LaTe on 3C-SiC(001)
functional: ML-r2SCAN with HSE06 band edges
remark: this method failed a lab check
n-type Schottky barrier height: 0.62 eV